| Compound | Symmetry | Theory | Remark | Result |
|---|---|---|---|---|
| Ba2RaBi2CuF14 | C2/c, #15 | ML-r²SCAN | - | VB1–VB2 splitting in the spin channel of the VBM 0.002 eV |
| Cr2ZnC (chromium zinc carbide) | P6_3/mmc, #194 | ML-r²SCAN | - | total DOS at the Fermi energy 0.439 per eV per atom |
| Ca4SbAsTe | I4mm, #107 | ML-HSE06 | - | optical reflectivity at photon energies below Eg 0.215 |
| SrHf7Al4V12 | P4/mmm | ML-r²SCAN | - | largest sphere-integrated spin magnetisation 1.88 μB |
| Na3GeTe3 | P2_1/c, #14 | ML-r2SCAN+rVV10 | - | estimated band gap with SOC 1.57 eV |
| cubic perovskite rubidium calcium hydride | - | ML-r²SCAN | - | average phonon frequency 488 cm-1 |
| SrLa2Ir | R-3m | ML-r²SCAN | - | reflectance at 633 nm 55.6 % |
| Yb3Pd4 | P-1 | ML-r²SCAN | - | Drude plasma energy (maximum over directions) 2.36 eV |
| FeCo5B2 | Immm | ML-r²SCAN | - | SOC-corrected formation energy -0.10 eV atom⁻¹ |
| Pm-3m ScPd3(100) on Pnma MoO3(100) | - | ML-r2SCAN+rVV10 with HSE06 band edges | this method failed a lab check | EF − Ev at the interface 3.07 eV |
| Sr2NbBi2B6Sb3O24 | P1 | ML-r²SCAN | - | ∂Eg/∂p 20 meV/GPa |
| YF3 (yttrium fluoride) | P6_3/mmc, #194 | ML-r2SCAN shifted to the HSE06 gap | - | Vd 105 |
| LaAgTe2 (lanthanum silver telluride) | P-42_1m, #113 | ML-r2SCAN+rVV10 | - | atomic volume 32.4 Å^3/atom |
| SrMoO4(112)/cubic GaN(110) stack | - | ML-r2SCAN+rVV10 | - | interface dipole potential step ΔV -0.71 eV |
| intermetallic YSc9Zr2 | P4/mmm, #123 | ML-r²SCAN | - | absorptive part of the interband relative permittivity at 3 eV 11.0 |
| intermetallic Ti2Rh3Al | P6_3/mmc, #194 | ML-r²SCAN | - | ωp,min 2.69 eV |
| ZnCeNb2O8 (zinc cerium niobium oxide) | P2, #3 | ML-r²SCAN | - | maximum e31,f of a clamped film 2.65 C/m2 |
| intermetallic Sc6Co2Au | Immm, #71 | ML-r²SCAN | - | reflectance at 650 nm 56.0 % |
| intermetallic TaCoZr2 | P4/mmm, #123 | ML-r²SCAN | - | energetic preference for ferromagnetism over the lowest-lying alternative ordering -7 meV per magnetic atom |
| SrNbAl5Cu4Ir | I4/m, #87 | ML-r²SCAN | - | absorptive part of the interband relative permittivity at 2 eV 19.4 |
| Mn4As2Pd2Ru4O15 | P-1, #2 | ML-r2SCAN+U and HSE06 | - | frequency of the highest polar LO mode 750 cm-1 |
| intermetallic CaAuSnGa | C2/m, #12 | ML-r²SCAN | - | AU 0.80 |
| C4H5ClN2S | Pca2_1, #29 | ML-r2SCAN+rVV10 | - | spacing of the two lowest CBs 0.00 eV |
| LaInWO6 | P-31c | ML-r²SCAN | - | electron mass m* in the basal (ab) plane 0.86 mₑ |